Estimated by a model fitted to DFT

Calculations on the H_i-Li_i complex in silicon with surrogate HSE06 yield a binding energy (positive if they attract) (between neutral defects) of 1.59 eV.